At the ML-r2SCAN+rVV10 level, amorphous Hf73Zr11Ta8Si8 oxide (remark: a learned potential made the glass) shows a density of 8.39 g/cm^3.
At the ML-r2SCAN+U level, Ag3Li3Fe2F12 in I-43m shows a formation energy of -2.36 eV atom⁻¹.
According to ML-r2SCAN+U and HSE06, AlVO₃ in P3m1 has an ion-clamped dielectric constant of 4.06.
At the ML-r2SCAN+rVV10 level, amorphous Si79Ni15P6 oxide (remark: a learned potential made the glass) shows a formation energy per atom of -2.82 eV atom⁻¹.
At the ML-DFT (r2SCAN) level, LaHfAu6 in P4/mmm shows a K0 of 120 GPa.
At the ML-r2SCAN+rVV10 level, amorphous Sn80Si12Ga8 oxide (remark: a learned potential made the glass) shows a Young modulus of 117 GPa.
According to ML-DFT (r2SCAN), SiH2 in P21/m has a static dielectric constant κ of 4.72.
At the ML-hybrid DFT (HSE06) level, TlLa(CO₃)₂ in C2/c shows an estimated Eg of 5.82 eV.
According to ML-RPBE, the (100) surface of Mn30Al3ZnNi32Ag8 in Fm-3m has a CO adsorption energy (RPBE) of -1.30 eV.
At the ML-hybrid DFT (HSE06) level, Na₂Al₂Ti₃O₁₀·3H₂O in Cc shows an estimated Eg of 4.92 eV.
According to ML-HSE06 with spin–orbit coupling, In0.125Ga0.875As/In0.5625Al0.1875Ga0.25As on AlP0.8125Sb0.1875(001) (remark: this method failed a lab check) has a valence band discontinuity ΔEv (positive if higher in In₀.₁₂₅Ga₀.₈₇₅As) of -0.03 eV.
According to ML-DFT (r2SCAN), SrIrF₆ in R-3 has an electron effective mass of 20.3 mₑ.
According to ML-r2SCAN+rVV10, amorphous Ge60Y26C14 oxide (remark: a learned potential made the glass) has a density of 4.37 g/cm^3.
At the ML-DFT (r2SCAN) level, a Ti₃SiC₂/ZnO (10-10) stack shows a specific interfacial energy of -3.10 J/m^2.
At the ML-DFT (r2SCAN) level, Ti₂Au₃Cu₄ in C2/m shows an estimated Eg of 0.00 eV.
According to ML-DFT (r2SCAN), the (130) surface of NaTlZnSiTe4 in I222 has a surface energy σ of 0.21 J/m^2.